# Output of a DFT surrogate for possibly hypothetical materials (not first-principles results)

compound  symmetry  system  method  remark  result
Pt<sub>15</sub>Zn<sub>9</sub>Y<sub>6</sub>Yb<sub>10</sub>  P-4m2  -  ML-r²SCAN  -  bulk elastic modulus 96 GPa
Sn<sub>3</sub>O<sub>2</sub>  Cmme  -  ML-r2SCAN+rVV10  -  bulk elastic modulus 38 GPa
CsRaAs  F-43m  (100) surface  ML-r²SCAN  -  E<sub>vac</sub> − E<sub>VBM</sub> 1.9 eV
amorphous Zr58Y42 oxynitride with 5% N  -  -  ML-r2SCAN with HSE06's shift  a learned potential made the glass; this method failed a lab check  estimated Tauc bandgap E<sub>g</sub> 4.3 eV
Na8As2S  C2/m  neutral S vacancy, S-rich  ML-r²SCAN  -  defect formation enthalpy ΔH<sub>f</sub> 4.4 eV
GaAs/In<sub>0.3125</sub>Al<sub>0.625</sub>Ga<sub>0.0625</sub>As heterojunction on GaAs(001)  -  -  ML-HSE06 + spin-orbit coupling  this method failed a lab check  VBO (first layer relative to the second layer) 0.2 eV
amorphous indium hafnium oxide (In<sub>0.96</sub>Hf<sub>0.04</sub>O<sub>1.52</sub>)  -  -  ML-r2SCAN+rVV10  a learned potential made the glass  Young's modulus of elasticity 111 GPa
InAlSb (In content 37.5%)/MgTe heterojunction on In<sub>0.75</sub>Al<sub>0.25</sub>Sb(001)  -  -  ML-HSE06 + spin-orbit coupling  this method failed a lab check  CBO (second layer relative to the first layer) 0.6 eV
silver antimony selenide (AgSbSe<sub>2</sub>)  C2/c  -  ML-r2SCAN+rVV10  -  G 12 GPa
Al<sub>5</sub>CuW<sub>2</sub>  Cmce  -  ML-r²SCAN  -  E<sub>f</sub> -0.2 eV/atom
YbHg₂Bi₆Sb₅  #10  -  ML-r2SCAN+rVV10  -  bulk elastic modulus 39 GPa
Ag<sub>2</sub>Al<sub>8</sub>Sr<sub>3</sub>BaGe<sub>6</sub>  P3  -  ML-r²SCAN  -  G 36 GPa
NdBi2O4Cl  P4/mmm  -  ML-HSE  -  ion-clamped dielectric constant 4.9
(10-10)-oriented AlCu<sub>3</sub>Ti<sub>2</sub> surface  P6<sub>3</sub>/mmc  -  ML-r²SCAN  -  surface formation energy 2.0 J/m^2
YAg(110) [Pm-3m] on HfZrO<sub>4</sub>(101) [P-1] [baddeleyite (-101)]  -  -  ML-r2SCAN+rVV10 with HSE06 band edges  this method failed a lab check  n-SBH 0.8 eV
largely disordered IrMg/a-HfO<sub>2</sub> interface, interfacial oxygen 2 nm⁻²  -  -  ML-r²SCAN  a learned potential made the glass  work of separation with slabs frozen at the interface geometry 4.1 J/m^2
BiTeSe<sub>4</sub>  P2/m  -  ML-r²SCAN  -  estimated band-gap energy 0.0 eV
a-LaON (43.9 at.% La, 36.4 at.% O and 19.6 at.% N)  -  -  ML-r2SCAN+rVV10  a learned potential made the glass  gravimetric density 6.0 g cm⁻³
Ga<sub>2</sub>Pd<sub>2</sub>La  I4/mmm  interchange of one Pd atom and one Ga atom, charge: 0  ML-r²SCAN  -  total energy change on exchanging the positions of two nearby atoms 0.6 eV
BaTiP2  P4/nmm  -  ML-r²SCAN  without LO-TO splitting  highest-frequency Γ mode without LO–TO splitting 405 1/cm
Si<sub>3</sub>O<sub>11</sub>P<sub>2</sub>  P-3c1  -  ML-r2SCAN+rVV10  -  G 66 GPa
Hf6Ni2Bi6PdAu  Pm-3  -  ML-r²SCAN  -  unscreened plasma frequency 2.3 eV
Cs2Pt(OAg)6  R-3  -  ML-r²SCAN  -  valence-band hole effective mass 2.4 m_0
Sb<sub>2</sub>O<sub>2</sub>S bilayer  -  -  ML-r2SCAN+rVV10  this method failed a lab check  W<sub>sep</sub> 0.39 J/m^2
(011)-oriented NiCo<sub>2</sub>Ge<sub>2</sub> surface  Pmma  -  ML-r²SCAN  -  surface formation energy 1.8 J/m^2
AgIr<sub>2</sub>MgSc<sub>4</sub>  Imm2  -  ML-r²SCAN  -  E<sub>f</sub> -0.6 eV/atom
AuSnSe  Pnma  -  ML-r2SCAN+rVV10  -  unscreened plasma frequency 3.5 eV
HfNi<sub>2</sub>O<sub>4</sub>  I4<sub>1</sub>/amd  V<sub>O</sub><sup>×</sup> center, μ_O at the O-rich limit  ML-r²SCAN  -  defect formation enthalpy ΔH<sub>f</sub> 5.1 eV
ThP2O6F2  P-3m1  -  ML-r2SCAN+rVV10  -  G 25 GPa
Ag6SiO4(SeO4)  I41/amd  at 300 K  ML-r²SCAN  -  lattice contribution to thermal conductivity in the isotopically pure limit 1.2 W/(m K)
Bi<sub>2</sub>AgPdBa<sub>4</sub>  P4/mmm  V<sub>Ag</sub><sup>×</sup> center, μ_Ag at the Ag-rich limit  ML-r2SCAN+rVV10  -  defect formation enthalpy ΔH<sub>f</sub> 0.0 eV
a-Sn-Si-O (cation ratio Sn:Si = 56:44)  -  -  ML-r²SCAN  a learned potential made the glass  low-frequency dielectric constant 9